Machine-learning estimates, not calculations

- 4H-SiC (space group P63mc), first-neighbour pair formed by S occupying one C site and the Sb_C substitutional defect: ML-HSE06 (remark: shallow levels aren't counted) location of ε(+1/0) above the valence band edge 3.12 eV
- cuprite Cu2O, +4 state of Zr in interstitial configuration: estimated r2SCAN migration enthalpy 1.04 eV
- cubic Y2O3 (space group Ia-3), C_i-Li_i complex: ML-predicted HSE06 binding energy (positive if they attract) (C_i(0) + Li_i(+1) → C_i–Li_i(+1)) 0.3 eV
- rutile SnO2, nearest-neighbor pair of an extra, interstitial H atom and La on the Sn site: ML-HSE06 (remark: shallow levels aren't counted) (+1/0) level measured from the valence band maximum 0.45 eV
- germanium dioxide (GeO2) (space group #136), interstitial vanadium diffusion, rutile, q=+5: ML-HSE migration barrier 1 eV
- rutile TiO2 (space group P42/mnm), In substituting for Ti paired with interstitial F: estimated HSE06 Fermi-level-dependent binding energy at the host's own trapped hole's level 0.47 eV
- InGaZnO4 (space group P2/m), As atom occupying a Zn site beside Al at a Zn site, an ordered alloy: ML-predicted HSE06 (remark: shallow levels aren't counted) position of the +4/+3 level above the VBM 1.4 eV
- HfZrO4 (space group Pc), C on O's site next to Cu on Hf's site, an ordered alloy: ML-HSE06 (remark: shallow levels aren't counted) position of the 0/-1 level above the VBM 3.63 eV
- beta-Ga2O3 (space group C2/m), Hf replacing a Ga atom paired with a Cr_i interstitial: surrogate HSE06 pair binding energy for a Fermi level at the conduction band's bottom 0.13 eV
- α-Al2O3, nearest-neighbor pair of tellurium on the oxygen site and a K_Al substitution: ML-estimated HSE06 binding energy of the complex formed via K_Al(-1) + Te_O(+1) → K_Al–Te_O(0) 3.21 eV
- hexagonal La2O3, vacant O site and Sn substituting for La on neighbouring sites: ML-predicted HSE06 binding energy (positive if they attract) (between neutral defects) 1.87 eV
- β-Si3N4 (space group P63/m), substitutional C on the N sublattice next to a Re atom occupying a Si site: ML-HSE06 (remark: shallow levels aren't counted) energy of the +2/+1 transition above the valence band top 0.13 eV
- LaAlO3, mobile interstitial Cr carrying total charge +1, rhombohedral: ML-estimated r2SCAN migration enthalpy 1.46 eV
- bixbyite In2O3 (space group Ia-3), complex of a missing In atom and interstitial Cu: estimated HSE06 (remark: shallow levels aren't counted) (+2/+1) level measured from the valence band maximum 0.96 eV
- monoclinic HfO2, complex of an arsenic atom occupying a hafnium site and substitutional silicon on the oxygen sublattice: ML-predicted HSE06 binding energy, neutral complex from neutral partners 2.99 eV
- h-BN (space group P63/mmc), C on N's site next to Y on B's site: ML-predicted HSE06 binding energy associated with C_N(0) + Y_B(0) → C_N–Y_B(0) 0.74 eV
- Si-I, V_Si vacancy paired with a N_i interstitial: surrogate HSE06 binding energy at E_F = the conduction band's bottom 2.32 eV
- zinc-blende GaAs, Sn on Ga's site next to Y on Ga's site: ML-HSE06 binding energy evaluated at mid-gap -0.01 eV
- monoclinic ZrO2, fluorine on the oxygen site next to tungsten on the zirconium site: estimated HSE06 (remark: shallow levels aren't counted) ε(+2/+1) referenced to the valence band edge 3.28 eV
- SiGe, ordered as zinc blende (the real alloy is random), extra K atom between lattice sites adjacent to a single Na interstitial: surrogate HSE06 neutral-state association energy 0.09 eV
- 2H-MoS2, interstitial Mn atom in the first coordination shell of Nb on the Mo sublattice: estimated HSE06 binding energy at E_F = the valence band's top 0.98 eV
- diamond-cubic Ge (space group Fd-3m), nearest-neighbor pair of a Sn_Ge substitution and a Mn_Ge substitution: ML-estimated HSE06 binding energy associated with Mn_Ge(+1) + Sn_Ge(0) → Mn_Ge–Sn_Ge(+1) 0.14 eV
- cubic diamond (C), B on C's site next to Si on C's site: ML-HSE06 (remark: shallow levels aren't counted) CBM-referenced depth of ε(0/-1) 3.64 eV
- low quartz (SiO2), F occupying one O site adjacent to an extra Cu atom between lattice sites: surrogate HSE06 charge-conserving binding energy for F_O(+1) + Cu_i(+1) → F_O–Cu_i(+2) -1.06 eV